Crystal & Space group & Case & Functional & Ionisation energy [eV] \\
\hline
cesium radium fluoride (Cs2RaF4) & Cmce & (010) surface plane & ML-r2SCAN+rVV10 & 6.0 \\
barium magnesium arsenide (BaMg2As2) & P-3m1 & (01-11) surface plane & ML-r2SCAN & 3.8 \\
cadmium magnesium selenide (Cd3MgSe4) & I-42m & (001) surface plane & ML-r2SCAN & 5.9 \\
lithium calcium indium oxide (LiCa2InO4) & Pmn2_1 & (010) surface plane & ML-r2SCAN & 4.9 \\